Within ML-r2SCAN, the Fe2Yb21B6(111) surface in No. 225 is found to have a surface energy of 0.8 J/m2.

Within ML-r²SCAN+rVV10, the ZrCl2(0001)/tetragonal GeO2(110) interface (remark: this method failed a lab check) is found to have a work of separation of 0.3 J/m².

Within ML-r2SCAN, Co3Sr2Li3N3 in No. 10 is found to have an estimated band gap of 0.0 eV.

Within ML-r²SCAN+rVV10, Ag8Te8SeS3 in No. 12 is found to have a bulk modulus of 43 GPa.

Within ML-r²SCAN+U, V7Ga8ZnO24 in No. 164 is found to have a bulk modulus of 209 GPa.

Within ML-r2SCAN, Sr5O4 in No. 12 is found to have a resistivity at 300 K of 40 μΩ cm.

Within ML-r2SCAN, AcFrF4 in No. 114 is found to have a hole mass of 7 m_e.

Within ML-r2SCAN, Li6Si3Sn3Se8S4 in No. 4 is found to have a static dielectric constant of 17.